Machine-learning estimates for real and hypothetical materials (not simulated directly)

With ML-r²SCAN with HSE06 band edges, we obtain for Be substituting for Mg in SrMg2(PO4)2 (space group P-3, #147) (remark: further charges may be stable) a (+/0) donor level above the valence band of 1.15 eV.

With ML-r²SCAN with HSE06 band edges, we obtain for Sb substituting for Sn in BaSnAs2 (space group I-42d, #122) (remark: further charges may be stable) a (+/0) donor level above the valence band of 0.58 eV.